formula & symmetry & theory & remark & result \\
\hline
Ra$_2$PdGaN & P4/mmm, #123 & ML-r2SCAN+rVV10 & - & imaginary part of the interband dielectric function at 0.75 eV 16.6 \\
Ru$_3$Al$_2$Ge$_4$ & Cmcm, #63 & ML-DFT-r2SCAN & - & largest intraband plasma frequency 3.61 eV \\
Li$_4$Mn$_2$Cr$_4$Ni$_3$O$_{16}$ & P3m1, #156 & ML-r2SCAN+U+rVV10 & - & Curie-Weiss temperature θ$_{CW}$ -102 K \\
ZnAg$_3$Au & P2$_1$/m, #11 & ML-DFT-r2SCAN & probably metallic, and in good metals electrons carry most of the heat & κ$_{ph}$,min 0.558 W/mK \\
Sr$_2$CuMnO$_4$ & P2/m, #10 & ML-r2SCAN+U shifted to the HSE06 gap & - & static refractive index n(0) 2.10 \\
MgHgSi$_2$As$_4$ & I-42m, #121 & ML-DFT-HSE06 & - & predicted smallest same-k valence-to-conduction gap with SOC 0.80 eV \\
KGd$_3$O$_4$Br$_2$ & P1, #1 & ML-r2SCAN+rVV10 shifted to the HSE06 gap & - & absorption threshold for vertical transitions at α = 10 μm⁻¹ 6.08 eV \\
Sr$_2$Os$_2$GaSi & P4mm, #99 & ML-DFT-r2SCAN & - & Pugh's ductility index (B/G) 1.47 \\